Learned estimates of DFT results (not calculations).

Within ML-r²SCAN+rVV10 and r²SCAN, SnP2Se3S3 (space group R3) is found to have a Fröhlich polaron coupling constant for holes of 1.1.

NaRhO2 (space group R-3m, no. 166) was studied in ML-r²SCAN+U and HSE06, where its below-bandgap Fresnel reflectance equals 0.15.

ZnGa4P4S (space group R3m, no. 160) was studied in ML-r²SCAN+rVV10 and r²SCAN, where its h⁺ polaron eff. mass equals 0.6 m₀.

Pnma Ni2Si(001) on R-3m PdCoO2(01-12), fit 2 was studied in ML-r²SCAN+rVV10, where its work function difference (Ni2Si minus PdCoO2) equals -0.3 eV.

MgNiFeF7 (space group Cc, no. 9) was studied in ML-r²SCAN+U, where its total magnon bandwidth W_mag equals 15 meV.

Within ML-r²SCAN+rVV10, Tb4MgTi9Se5 (space group Pn-3, no. 201) is found to have a solar-weighted absorptance of an optically thick sample of 46 %.

LaCo2 (space group P-62m, no. 189) was studied in ML-r²SCAN, where its current spin polarization equals 32 %.

BaOsTeO6 (space group P312, no. 149) was studied in ML-r²SCAN, where its ΔH_f (incl. SOC) equals -1.6 eV atom⁻¹.

Within ML-r²SCAN, Ti3Nb3Os3C (space group P21/m) is found to have an intensity reflection coefficient at 650 nm of 57 %.

Within ML-r²SCAN, Zr2Pd4CuAl3 (space group P-4m2, no. 115) (remark: probably metallic, and in good metals electrons carry most of the heat) is found to have a theoretical minimum κ_L of 0.77 W/mK.

fcc Pt(100) on a tetragonal ZrS(001) substrate was studied in ML-r²SCAN+rVV10, where its minimum atom–atom distance between film and substrate equals 2.4 Å.

Within ML-r²SCAN+U, KCrO3 (space group P21/m) is found to have an E(next same-spin CB) − E(lowest CB) of 0.0 eV.

Within ML-r²SCAN+rVV10 shifted to the HSE06 gap, Ag2In2S3Se (space group C2, no. 5) is found to have a birefringence at a wavelength of 589 nm of 0.09.

Within ML-r²SCAN, BaY3Zn2In3Ga (space group Immm) is found to have an ε″ (interband, 1.25 eV) of 28.

Ca4Rh12C3Bi (space group Im-3m) was studied in ML-r²SCAN, where its figure of merit ρ_0λ equals 15 ×10⁻¹⁶ Ω m².

orthorhombic YGe(001) on cubic Sc2O3(100) was studied in ML-r²SCAN+rVV10 with HSE06 band edges (remark: this method failed a lab check), where its barrier height Φ_Bp equals 4.5 eV.

Ca3Mg4Al2Ga11Ni3 (space group Fmmm, no. 69) was studied in ML-r²SCAN, where its minimum unscreened plasma energy over polarizations equals 3.2 eV.

Tc2Ni2InSb (space group I-42d, no. 122) was studied in ML-r²SCAN, where its average phonon frequency ⟨ω⟩ equals 178 cm⁻¹.

ErAl3Co2Ni (space group Pnma, no. 62) was studied in ML-r²SCAN (remark: 4f levels left out), where its estimated band-gap energy (incl. SOC) equals 0.0 eV.

NiZrO3 (space group Imma) was studied in ML-r²SCAN, where its mean LO phonon frequency ω_LO equals 67 meV.

Within ML-r²SCAN + spin-orbit coupling, Ra2LuTaO6 (space group Fm-3m) is found to have a linear-in-k valence-band spin-splitting parameter of 0.000 eV Å.

The (110) surface of CrMnO4 (space group C2/m, no. 12) was studied in ML-r²SCAN+U, where its occupied surface-state level above the bulk VBM equals 0.14 eV.

Within ML-r²SCAN, Be4ZnRe2Pt2Rh9 (space group P4/nmm, no. 129) is found to have a root-mean-square Fermi velocity of 4.2 ×10⁵ m/s.